Estimated by a model fitted to DFT

{"compound": "ZnTe", "space_group": "F-43m", "system": "B migration by the interstitial mechanism, zinc-blende, charge 0", "method": "ML-estimated HSE06", "migration barrier [eV]": 0.88}
{"compound": "β-gallia", "system": "complex formed by a zinc substitutional on gallium and an oxygen self-interstitial", "method": "estimated HSE06", "remark": "shallow levels aren't counted", "transition level above valence band (+2/+1) [eV]": 0.46}
{"compound": "monoclinic hafnium dioxide", "space_group": "P21/c, monoclinic", "system": "complex formed by an iodine substitutional on oxygen and a lutetium substitutional on hafnium", "method": "ML-HSE06", "binding energy (positive if they attract) (Fermi level at the conduction band's bottom) [eV]": 0.3}
{"compound": "argutite (germanium oxide)", "system": "complex formed by a fluorine substitutional on oxygen and interstitial carbon", "method": "ML-predicted HSE06", "binding energy (positive if they attract) (Fermi level at the conduction band's bottom) [eV]": 0.99}
{"compound": "4H-SiC", "space_group": "P63mc", "system": "B on Si's site next to Sb on Si's site", "method": "surrogate HSE06", "binding energy (positive if they attract) (Fermi level at the valence band's top) [eV]": 0.32}
{"compound": "zinc-blende AlAs", "space_group": "F-43m", "system": "Ga on As's site next to Si on As's site", "method": "ML-predicted HSE06", "binding energy (positive if they attract) (Ga_As(+1) + Si_As(-1) → Ga_As–Si_As(0)) [eV]": 0.57}
{"compound": "zinc-blende gallium monoarsenide", "space_group": "F-43m, cubic", "system": "complex formed by a fluorine substitutional on arsenic and a gallium self-interstitial", "method": "ML-predicted HSE06", "binding energy (positive if they attract) (F_As(0) + Ga_i(+1) → F_As–Ga_i(+1)) [eV]": 2.24}
{"compound": "Si", "space_group": "Fd-3m", "system": "La migration by the vacancy mechanism, diamond-cubic, on Si's site, paired with a vacancy of Si, charge +3", "method": "estimated r²SCAN", "migration barrier [eV]": 2.68}